Properties predicted by machine learning.

Calculations on the β-Al0.5In0.25Ga1.25O3/β-AlGa0.75In0.25O3 heterojunction grown on β-Ga2O3(010) with an ML model of a dielectric-dependent hybrid + SOC (remark: this method failed a lab check) yield a valence-band edge of β-Al0.5In0.25Ga1.25O3 above that of β-AlIn0.25Ga0.75O3 of 0.18 eV.

With an ML model of a dielectric-dependent hybrid + SOC, we obtain for the SrSn0.75Zr0.25O3/NaSbO3 heterojunction grown on LaScO3(001) (remark: this method failed a lab check) a valence-band edge of SrZr0.25Sn0.75O3 above that of NaSbO3 of -0.11 eV.